Compound & Theory & Remark & Result \\
\hline
amorphous Ge0.9Al0.1O1.05 on monolayer MoS2 & ML-r2SCAN with hybrid band edges & a learned potential made the glass; this method failed a lab check & ΔEc (Ge0.9Al0.1O1.05 minus MoS2) 1.23 eV \\
a-IrO1.45N0.36/4H-SiC gate stack & ML-r2SCAN with hybrid band edges & a learned potential made the glass; this method failed a lab check & ΔEc (Ir1O1.45N0.36 minus 4H-SiC) 0.05 eV \\